ML estimates for known or invented materials (not calculations):

formula & symmetry & theory & result \\
\hline
CoGa2La2 & #123 & ML-r2SCAN & log moment slope with log volume 3.58 \\
ordered Mg0.5Zn0.5SiN2 & #82 & ML-r²SCAN+SOC & r2SCAN gap with the coupling 3.79 eV \\
Fm-3m CoSi2(110)/Pnnm OsAs2(101) junction & - & ML-r²SCAN+rVV10 & interface dipole 0.21 eV \\
CaYIn3S7 & P21 & ML-r2SCAN & largest longitudinal e 0.59 C/m² \\
VPbCsS4 & #12 & ML-r²SCAN+SOC & conduction spin splitting 0.0 meV \\
ThH2CP2O6 & #12 & ML-r²SCAN+U & Poisson ratio 0.269 \\
P-3m1 SrMg2Sb2(10-11)/Fd-3m Si(110) junction, fit 3 & - & ML-r²SCAN+rVV10 & interface dipole -1.72 eV \\
PaTiLaO6 & #5 & ML-r2SCAN & largest longitudinal g 13 mV m/N \\